Properties predicted by machine learning (not calculations).

| Compound | Symmetry | Case | Theory | Result |
|---|---|---|---|---|
| Ce6Hf21Th3B4C9(0001) surface | R-3m | - | ML-RPBE | RPBE ΔE_ads(*C) 1.66 eV |
| Cs2Na2CeGe2S12 | Cm | (131) surface | an ML model of the study of adsorption in HSE06 (starting from r2SCAN+rVV10's structures) | C adsorption energy (HSE06) 4.15 eV |
| TiGe(210) surface | Pnma | - | ML-r2SCAN | r2SCAN-calculated sulfur adsorption energy ΔE_S -1.56 eV |
| CaSn(BO3)2(10-14) surface | R-3 | - | ML-r2SCAN | energy of adsorption of OH (r²SCAN meta-GGA) 1.48 eV |
| D03 CrFe3(210) surface | - | - | ML-RPBE | CO adsorption energy (RPBE) -1.68 eV |
| NaY(SeO3)2(01-12) surface | R3 | - | an ML model of the study of adsorption in HSE06 (starting from r2SCAN's structures) | OH adsorption energy (HSE06) 1.79 eV |
| Cu2ZnGe2(01-12) surface | P3m1 | - | ML-r2SCAN | r2SCAN-calculated sulfur adsorption energy ΔE_S -0.84 eV |
| Y2AsSe(21-31) surface | R-3m | - | an ML model of the study of adsorption in HSE06+D4 (starting from r2SCAN+rVV10's structures) | E_ads(H) from HSE06+D4 -0.13 eV |
| BaY6CuTe2Ru2(112) surface | Cm | - | an ML model of the study of adsorption in HSE06+D4 (starting from r2SCAN's structures) | E_ads(H) from HSE06+D4 -1.16 eV |
| Ta2AlC(11-21) surface | P6_3/mmc | - | an ML model of the study of adsorption in HSE06 (starting from r2SCAN's structures) | H2O adsorption energy (HSE06) -1.11 eV |
| Sc4GaC2(130) surface | Cmcm | - | ML-RPBE | RPBE ΔE_ads(*O) -2.82 eV |
| RbU3O9 | Cmmm | (110) surface | an ML model of the study of adsorption in HSE06 (starting from r2SCAN's structures) | H adsorption energy (HSE06) -0.85 eV |
| RbAg2(0001) surface | P6/mmm | - | ML-RPBE | RPBE ΔE_ads(*N) 2.06 eV |
| Ta8V2O(112) surface | P4 | - | ML-r2SCAN | r2SCAN-calculated hydrogen adsorption energy ΔE_H -1.18 eV |
| SrNiSi3(100) surface | I4mm | - | an ML model of the study of adsorption in HSE06+D4 (starting from r2SCAN+rVV10's structures) | E_ads(O) from HSE06+D4 -1.61 eV |
| Mg3CdSb2C5N10 | P21 | (001) surface | an ML model of the study of adsorption in HSE06+D4 (starting from r2SCAN's structures) | HSE06-D4 adsorption energy of OH 1.16 eV |